Approximate values from a learned model for materials that may not exist.

Crystal  Space group  Functional  Plasma frequency [eV]
SnPd<sub>2</sub>Mg  No. 123  ML-r2SCAN  6.96